Machine-learning estimates, not calculations

We ran ML-estimated r2SCAN+rVV10 on a SrGd2O4(001) (Pnma)/rubidium bromide (110) (Fm-3m) junction and found that its work of separation is 0.43 J/m².

We ran ML-estimated r2SCAN+rVV10 on a silver indium oxide (01-12) (R-3m)/KPrTe2(10-14) (R-3m) junction and found that its work of separation is 0.83 J/m².

We ran ML-estimated r2SCAN+rVV10 on gallium(010) on Ti-terminated Ti2AlC(0001) (remark: this method has passed no lab check, and failed one on pairs that react) and found that its work of separation is 3.79 J/m².

When Pm-3m PrCd(100) on P6/mmm HfB2(0001) is calculated with ML-estimated r2SCAN+rVV10, the work of separation is 3.94 J/m².

When a zirconium(10-10) (P6_3/mmc)/palladium(100) (Fm-3m) junction is calculated with ML-estimated r2SCAN+rVV10, the work of separation is 5.37 J/m².

We ran ML-estimated r2SCAN+rVV10 on a lanthanum dihydride (110) (Fm-3m)/sodium selenide (110) (Fm-3m) junction (remark: this method failed a lab check: work of separation) and found that its work of separation is 0.65 J/m².

When Pm-3m AuZn(110) on P6322 BaAl2O4(0001) is calculated with ML-estimated r2SCAN+rVV10 (remark: this method failed a lab check: work of separation), the work of separation is 1.33 J/m².

We ran ML-estimated r2SCAN+rVV10 on a ThNi2(10-10) (P6/mmm)/titanium monoboride (210) (Pnma) junction and found that its work of separation is 4.66 J/m².

We ran ML-estimated r2SCAN+rVV10 on Fm-3m NdSb(100) on I4/mmm K2MgH4(001) (remark: this method failed a lab check: work of separation) and found that its work of separation is 0.31 J/m².

When a tin(100) (I4_1/amd)/sodium iodide (110) (Fm-3m) junction is calculated with ML-estimated r2SCAN+rVV10 (remark: this method failed a lab check: work of separation), the work of separation is 0.29 J/m².

When Fm-3m CdF2(110) on R-3 ZnPdF6(0001) is calculated with ML-estimated r2SCAN+rVV10, the work of separation is 0.43 J/m².

We ran ML-estimated r2SCAN+rVV10 on a Co2MnGe(110) (Fm-3m)/Nb3S4(10-10) (P6_3/m) junction and found that its work of separation is 1.98 J/m².

When a thorium mononitride (110) (Fm-3m)/pentaniobium trisilicide (101) (I4/mcm) junction is calculated with ML-estimated r2SCAN+rVV10, the work of separation is 3.16 J/m².

We ran ML-estimated r2SCAN+rVV10 on an YbIn(111) (Pm-3m)/NbIr3(111) (Pm-3m) junction and found that its work of separation is 3.44 J/m².

We ran ML-estimated r2SCAN+rVV10 on chromium(110) on niobium carbide (110) (remark: this method has passed no lab check, and failed one on pairs that react) and found that its work of separation is 4.35 J/m².

We ran ML-estimated r2SCAN+rVV10 on Fd-3m HfMo2(111) on Fm-3m Rb2S(111) (remark: this method failed a lab check: work of separation) and found that its work of separation is 1.58 J/m².

We ran ML-estimated r2SCAN+rVV10 on Im-3m Cr(110) on C2/m ZnV2O6(001) (remark: this method failed a lab check: work of separation) and found that its work of separation is 3.17 J/m².

We ran ML-estimated r2SCAN+rVV10 on R-3m B13C2(01-15) on I41/amd Sn(101) and found that its work of separation is 1.83 J/m².

When a TmTl(100) (Pm-3m)/zinc telluride (100) (F-43m) junction is calculated with ML-estimated r2SCAN+rVV10 (remark: this method failed a lab check: work of separation), the work of separation is 2.01 J/m².

When C2/c GdNbO4(010) on Fm-3m SnTe(100) is calculated with ML-estimated r2SCAN+rVV10, the work of separation is 0.3 J/m².

When a CaAg(001) (Cmcm)/GST(0001) (P-3m1) junction is calculated with ML-estimated r2SCAN+rVV10 (remark: this method failed a lab check: work of separation), the work of separation is 1.45 J/m².

We ran ML-estimated r2SCAN+rVV10 on a HfIr3(100) (Pm-3m)/nickel(110) (Fm-3m) junction and found that its work of separation is 4.72 J/m².

When a potassium bismuth sulfide (10-14) (R-3m)/iron diarsenide (101) (Pnnm) junction is calculated with ML-estimated r2SCAN+rVV10, the work of separation is 0.97 J/m².

We ran ML-estimated r2SCAN+rVV10 on Pm-3m NbRh3(110) on R-3m PdCoO2(01-12) and found that its work of separation is 3.02 J/m².

When I-42m Cu2WS4(001) on F-43m GaSb(100) is calculated with ML-estimated r2SCAN+rVV10, the work of separation is 0.28 J/m².

We ran ML-estimated r2SCAN+rVV10 on a potassium iodide (100) (Fm-3m)/Cs2PtC2(11-20) (P-3m1) junction and found that its work of separation is 0.42 J/m².

We ran ML-estimated r2SCAN+rVV10 on a BaAgSb(11-20) (P6_3/mmc)/potassium peroxide (111) (Cmce) junction and found that its work of separation is 0.62 J/m².

We ran ML-estimated r2SCAN+rVV10 on a cobalt monogermanide (110) (C2/m)/indium nitride (0001)A (P6_3mc) junction (remark: this method failed a lab check: work of separation) and found that its work of separation is 2.63 J/m².

When a gallium antimonide (111)A (F-43m)/magnesium iodide (0001) (P-3m1) junction is calculated with ML-estimated r2SCAN+rVV10, the work of separation is 0.2 J/m².

When P-3m1 CaCd2Sb2(10-11) on Pbca ZnAs(001) is calculated with ML-estimated r2SCAN+rVV10, the work of separation is 0.83 J/m².

When a calcium stannate (010) (Pnma)/strontium titanate (110) (Pm-3m) junction is calculated with ML-estimated r2SCAN+rVV10, the work of separation is 1.9 J/m².

We ran ML-estimated r2SCAN+rVV10 on P63/mmc Nb4AlC3(0001) on Pmn21 Cu2ZnSiS4(010) (remark: this method failed a lab check: work of separation) and found that its work of separation is 1.87 J/m².